# Values estimated by a neural network for possibly hypothetical materials (not simulated directly)

compound & space group & system & functional & result \\
\hline
Ba3In(BO3)3 & R-3 & (01-15) surface & an ML model of the study of adsorption in HSE06+D4 (starting from r2SCAN's structures) & adsorption energy ΔE_H calculated with HSE06+D4 0.01 eV \\
LiPd₂Ga & No. 139 & (112) facet & an ML model of the study of adsorption in HSE06+D4 (starting from r2SCAN's structures) & adsorption energy ΔE_O calculated with HSE06+D4 0.63 eV \\
Cs₂CoN & No. 140 & (112) facet & ML-r2SCAN meta-GGA & meta-GGA (r2SCAN) adsorption energy for *S -2.08 eV \\
Ti₅Ta₅Si₆ & No. 38 & (001) facet & ML-BEEF-vdW, on RPBE's structures & energy of adsorption Ead of oxygen at the BEEF-vdW level -2.74 eV \\
Hf₂FeAl & No. 123 & (111) facet & ML-RPBE & RPBE adsorption energy of H -0.83 eV \\
Ti₅MnIr₆ & No. 166 & (101̄7) facet & an ML model of the study of adsorption in HSE06+D4 (starting from r2SCAN's structures) & adsorption energy ΔE_S calculated with HSE06+D4 -3.01 eV \\
CuSc4S8 & F-43m & (331) surface & an ML model of the study of adsorption in HSE06 (starting from r2SCAN's structures) & energy of carbon adsorption with the Heyd–Scuseria–Ernzerhof (HSE06) functional 3.66 eV \\
HfZr₂C₃ & No. 164 & (101̄1) facet & an ML model of the study of adsorption in HSE06+D4 (starting from r2SCAN's structures) & adsorption energy ΔE_H calculated with HSE06+D4 -1.05 eV \\
HgTe & P42/m & (001) surface & ML-RPBE & RPBE adsorption energy of H 1.11 eV \\
BaIr₂ & No. 164 & (011̄1) facet & ML-RPBE & RPBE Ead(OH) -0.95 eV \\
Sn₅Bi₆ & No. 160 & (0001) facet & ML-r2SCAN meta-GGA & meta-GGA (r2SCAN) adsorption energy for *H 0.37 eV \\
Ba3Ga2Sb4 & C2/m & (110) surface & ML-BEEF-vdW, on RPBE's structures & energy of adsorption Ead of hydrogen at the BEEF-vdW level 0.12 eV \\
Sm₆Ti₂Ge₄O₂₁ & No. 2 & (100) facet & ML-RPBE & RPBE adsorption energy of H 0.09 eV \\
Sc₄IrAl & No. 216 & (110) facet & ML-RPBE & RPBE Ead(OOH) 1.30 eV \\
BaNi₂Sb₂ & No. 11 & (011) facet & ML-RPBE & RPBE adsorption energy of C 3.26 eV \\
Ag₃Cu₃Cd & No. 176 & (0001) facet & ML-RPBE & RPBE adsorption energy of H 0.05 eV \\
IrAs & No. 194 & (101̄0) facet & ML-r2SCAN meta-GGA & CO adsorption energy (r2SCAN) -1.35 eV \\
Ni3Sn23Pd3 & R3 & (2-1-16) surface & an ML model of the study of adsorption in HSE06+D4 (starting from r2SCAN's structures) & HSE06-D4 adsorption energy of CO -1.18 eV \\
SmGaC₂ & No. 166 & (101̄4) facet & ML-r2SCAN meta-GGA & meta-GGA (r2SCAN) adsorption energy for *Cl -2.12 eV \\
CaMgSc₄S₈ & No. 160 & (112̄0) facet & an ML model of the study of adsorption in HSE06 (starting from r2SCAN's structures) & energy of hydrogen adsorption with the Heyd–Scuseria–Ernzerhof (HSE06) functional 0.73 eV \\
BaAl₆RePt₂ & No. 44 & (031) facet & ML-RPBE & RPBE adsorption energy of O -1.73 eV \\
Th2Ni2Al & Cmmm & (010) surface & ML-r2SCAN meta-GGA & CO adsorption energy (r2SCAN) -2.16 eV \\
Bi₃Pd₂Pt₃Rh & No. 189 & (112̄1) facet & an ML model of the study of adsorption in HSE06+D4 (starting from r2SCAN's structures) & adsorption energy ΔE_H calculated with HSE06+D4 -0.68 eV \\
BaRuGa2 & Cmcm & (010) surface & ML-BEEF-vdW, on RPBE's structures & energy of adsorption Ead of hydrogen at the BEEF-vdW level -0.28 eV \\